ML-r2SCAN+rVV10 with HSE06 band edges gives a cubic MgS(100)/cubic K2S(111) junction, lattice match 2 an Ev(MgS) - Ev(K2S) of -1.27 eV.
ML-r2SCAN+rVV10 with HSE06 band edges predicts that P42/mnm GeO2(100) on C2/m In2Ge2O7(110) has an Ev(GeO2) - Ev(In2Ge2O7) of -0.31 eV.
ML-r2SCAN+rVV10 with HSE06 band edges predicts that a cubic BaF2(111)/cubic ZnS(111)A junction, lattice match 2 has an Ev(BaF2) - Ev(ZnS) of -4.22 eV.
ML-r2SCAN+rVV10 with HSE06 band edges gives a cubic GaN(110)/InSe(0001) (P-6m2) junction an Ev(GaN) - Ev(InSe) of -0.60 eV.
ML-r2SCAN+rVV10 with HSE06 band edges gives a rhombohedral Cs2O(10-14)/tetragonal SnF4(001) junction an Ev(Cs2O) - Ev(SnF4) of 4.83 eV.
ML-r2SCAN+rVV10 with HSE06 band edges predicts that a tetragonal AuBr(001)/cubic BaO(100) junction, lattice match 2 has an Ev(AuBr) - Ev(BaO) of -0.88 eV.
ML-r2SCAN+rVV10 with HSE06 band edges gives a tetragonal AgIn5Se8(001)/cubic CdTe(111)B junction, lattice match 2 an Ev(AgIn5Se8) - Ev(CdTe) of -1.14 eV.
ML-r2SCAN+rVV10 with HSE06 band edges gives an orthorhombic Si2N2O(100)/orthorhombic Ag2SeO4(011) junction an Ev(Si2N2O) - Ev(Ag2SeO4) of -0.59 eV.
ML-r2SCAN+rVV10 with HSE06 band edges gives Cmcm Ca3VN3(001) on P-4m2 HgCdTe2(100) [zincblende (110)] an Ev(Ca3VN3) - Ev(HgCdTe2) of -0.13 eV.
ML-r2SCAN+rVV10 with HSE06 band edges gives a tetragonal Nd2O2Te(103)/rhombohedral RbErS2(10-14) junction (remark: 4f levels left out) an Ev(Nd2O2Te) - Ev(RbErS2) of 1.26 eV.
ML-r2SCAN+rVV10 with HSE06 band edges gives R-3m YOF(0001) on Pnma Sb2Se3(100) an Ev(YOF) - Ev(Sb2Se3) of -2.02 eV.
ML-r2SCAN+rVV10 with HSE06 band edges predicts that Pnma GeSe(001) on R-3m BaGeF6(11-20) has an Ev(GeSe) - Ev(BaGeF6) of 5.57 eV.
ML-r2SCAN+rVV10 with HSE06 band edges gives an orthorhombic MgTi2O5(001)/tetragonal TaBO4(110) junction an Ev(MgTi2O5) - Ev(TaBO4) of 0.28 eV.
ML-r2SCAN+rVV10 with HSE06 band edges gives a tetragonal MgF2(101)/monoclinic As2Se3(010) junction an Ev(MgF2) - Ev(As2Se3) of -4.79 eV.
ML-r2SCAN+rVV10 with HSE06 band edges gives a cubic GaAs(111)B/cubic BaSnO3(110) junction an Ev(GaAs) - Ev(BaSnO3) of 2.87 eV.
ML-r2SCAN+rVV10 with HSE06 band edges gives P3121 GeO2(01-11) on I-42d CuBSe2(110) an Ev(GeO2) - Ev(CuBSe2) of -3.31 eV.